Estimates, from a fitted model

# ML-estimated highest optical phonon frequency [cm⁻¹]; ML-estimated shear modulus [GPa]; ML-estimated hardness [GPa]; ML-estimated formation enthalpy [eV atom⁻¹]; ML-estimated coefficient of thermal expansion [10⁻⁶/K]
La2O10Ti3Tl2: 832 52 5.5 -3.05 12
Br4RbSV: 440 5.6 0.84 -1.19 34
Eu9Fe6Co4Br3O25: 655 47.1 7.1 -2.45 9
Pr0.1Nd1.9O3: 537 51 7.0 -3.73 11
K2GeCl6: 349 7.3 0.91 -1.63 38
Tl2Zr2O7: 735 77 9.7 -2.42 9
O8Sb2ScSm: 786 73 8.3 -2.65 6.1
CdTeY0.0005Sb0.0095: 149 13.7 0.64 -0.50 4.9
Mg3O6W: 846 83 9.7 -2.79 10
Sr5MnH5S2O2: 1246 32.6 3.17 -1.63 14
CaCrS4 (C2/m, monoclinic): 492 20.9 2.76 -1.10 13
Pd3Se16Ta4: 279 20.1 2.10 -0.64 13
AuI3: 183 6.9 0.69 -0.06 35
Gd0.85Ho0.15InO3: 636 65 8.8 -2.88 9
Pt3Ta4Te16: 206 21.5 1.95 -0.36 13
B4Pd17: 528 50 4.61 -0.20 11
dysprosium indate: 623 64 8.7 -2.92 7.9
As3BMnSr2: 775 26.9 3.79 -0.78 13
FeNd3O6: 640 57 7.6 -3.24 9
Br7FeS: 398 5.5 0.75 -0.36 31
Ca3.08Gd0.92Bi3: 198 24.8 1.91 -1.03 15
NaFeB2O5: 1413 43.4 7.4 -2.30 12
H4KNOV: 2539 14.7 2.56 -0.79 23
As2MgSr2: 266 26.7 3.90 -1.19 14
ReSiSm: 376 62 7.6 -0.59 8
AuIr2Na: 259 61 4.37 -0.02 11
HgLi2O2: 739 23.6 2.66 -1.48 20
MgSnF6: 631 30.5 2.84 -3.20 26
K2Na15Re3Ni3O22: 733 32.7 3.51 -1.79 23
Ca2O4Pd: 623 61 7.7 -2.21 12
BaHg2P2 (P-3m1, trigonal): 278 24.9 2.11 -0.55 15
Cs2F6S: 656 6.0 1.02 -2.27 39